Approximate values from a learned model for possibly hypothetical materials

Within ML-r2SCAN+rVV10 shifted to the HSE06 gap, FrK2Tl3Cl6 [C2/m] is found to have a direct absorption onset at α = 1 μm⁻¹ of 4.70 eV.

triclinic TiPb2RbCl8 [P-1] was studied in ML-r2SCAN+U+rVV10 shifted to the HSE06 gap, where its direct absorption onset at α = 1 μm⁻¹ equals 3.65 eV.

Within ML-r2SCAN+rVV10 shifted to the HSE06 gap, trigonal ordered CaTe0.75Se0.1875S0.0625 [P-3m1] is found to have a direct absorption onset at α = 1 μm⁻¹ of 3.29 eV.

monoclinic InLiGe2O6 [C2/c] was studied in ML-r2SCAN+rVV10 shifted to the HSE06 gap, where its direct absorption onset at α = 1 μm⁻¹ equals 4.68 eV.

rhombohedral YRb2IO6 [R32] was studied in ML-r2SCAN shifted to the HSE06 gap, where its direct absorption onset at α = 1 μm⁻¹ equals 4.80 eV.

rhombohedral PaKAs2 [R-3m] was studied in ML-r2SCAN+rVV10 shifted to the HSE06 gap, where its direct absorption onset at α = 1 μm⁻¹ equals 1.99 eV.

orthorhombic Au3YS3 [Pbcm] was studied in ML-r2SCAN+rVV10 shifted to the HSE06 gap, where its direct absorption onset at α = 1 μm⁻¹ equals 2.15 eV.

Within ML-r2SCAN+rVV10 shifted to the HSE06 gap, hexagonal PdCuCl4 [P6222] is found to have a direct absorption onset at α = 1 μm⁻¹ of 2.39 eV.

Within ML-r2SCAN+rVV10 shifted to the HSE06 gap, tetragonal Cd2HgS3 [I-4m2] is found to have a direct absorption onset at α = 1 μm⁻¹ of 1.49 eV.

Within ML-r2SCAN shifted to the HSE06 gap, cubic Zn2C [Fm-3m] is found to have a direct absorption onset at α = 1 μm⁻¹ of 2.08 eV.

Within ML-r2SCAN shifted to the HSE06 gap, cubic Y3SmO6 [Ia-3] is found to have a direct absorption onset at α = 1 μm⁻¹ of 5.67 eV.

Within ML-r2SCAN+rVV10 shifted to the HSE06 gap, triclinic C7H6Cl2N2Se [P-1] is found to have a direct absorption onset at α = 1 μm⁻¹ of 3.21 eV.